# Neural-network predictions for possibly hypothetical materials (not first-principles results)

| Formula | Space group | System | Method | Remark | Result |
|---|---|---|---|---|---|
| O8RbSbV2(210) surface | Pnma, #62 | - | ML-r2SCAN+rVV10 | - | ionization potential 7.72 eV |
| CaCr2Te4 | Fd-3m | - | ML-r2SCAN+rVV10 | - | m_h* 1.38 mₑ |
| crystalline AlVN2–a-ZrO2 interface, with 4.5 O/nm² at the interface | - | - | ML-r2SCAN | a learned potential made the glass | unrelaxed W_sep 4.90 J m⁻² |
| NNiTa2Ti3 | Fd-3m, #227 | neutral missing nitrogen atom (v_N), under nitrogen-rich conditions | ML-r2SCAN | - | energy of formation 4.71 eV |